Neural-network predictions (not simulated directly).

Calculations on Br_Se in ScPSe3S in P-1 with ML-r²SCAN+rVV10 with HSE06 band edges (remark: further charges may be stable) yield a transition level ε(-/0) measured from the VBM of 1.34 eV. With ML-r²SCAN+rVV10, we obtain for bilayer CuTe2Br (remark: this method failed a lab check) a W_sep of 0.314 J/m2. With ML-r2SCAN, we obtain for an isolated Al solute atom in magnesium in P63/mmc a solution energy referenced to the solute's elemental chemical potential of -0.04 eV. Calculations on amorphous Y0.8Ti0.2O1.6 on monolayer WSe2 with ML-r²SCAN with hybrid band edges (remark: a learned potential made the glass; this method failed a lab check) yield a conduction band discontinuity ΔE_c (positive if higher in Y0.8Ti0.2O1.6) of 2.41 eV. Calculations on an isolated Ga solute atom in titanium in P63/mmc with ML-r2SCAN yield a solution energy referenced to the solute's elemental chemical potential of -1.15 eV. Calculations on cadmium peroxide in C2/c (T/K = 300) with ML-r²SCAN+U yield an isotopically pure κ_ph of 8.7 W/(m K). With ML-r2SCAN, we obtain for a largely disordered Zr3Ir/a-Al2O3 gate stack, interfacial oxygen 2 nm⁻² (remark: a learned potential made the glass) a work per unit area to separate the interface without relaxation of 3.60 J/m2. Calculations on CsNdTa2O7 in P-3 with ML-r2SCAN yield a hole effective mass of 3.9 mₑ. Calculations on Zr3In/AlN(10-10) with ML-r2SCAN yield an interfacial energy of 1.27 J/m2. With ML-r²SCAN+U, we obtain for Ce2V2NiAs2O13 in P-1 (remark: without LO-TO splitting) a maximum zone-center phonon frequency (no LO-TO splitting) of 900 cm⁻¹. Calculations on Ba4Sn2Pt9 in Pbam with ML-HSE06 yield an estimated band gap of 0.00 eV. Calculations on Al0.4375Ga0.5625As0.4375P0.5625/In0.375Al0.625As0.25P0.75 on GaAs(110) with ML-HSE06 with spin–orbit coupling (remark: this method failed a lab check) yield a valence band discontinuity ΔE_v (positive if higher in Al0.4375Ga0.5625As0.4375P0.5625) of 0.22 eV. Calculations on Cu4Ag4PS3 in R3m with ML-HSE06 yield an estimated band gap of 0.00 eV. With ML-r2SCAN, we obtain for the (121) V3Ni4As4 surface in Immm a vacuum work function of 4.60 eV. With ML-r2SCAN, we obtain for Cu4Fe2V6O21 in P1 an electron band mass of 9.3 mₑ. With ML-r2SCAN, we obtain for Sc6PdIn2 in P-62m a B_0 of 73 GPa.